Q: What does ML-r2SCAN+rVV10 give for amorphous B$_{0.66}$Ba$_{0.21}$Si$_{0.13}$O$_{x}$ (remark: a learned potential made the glass)?
A: The mass density is 3.17 g/cm^3.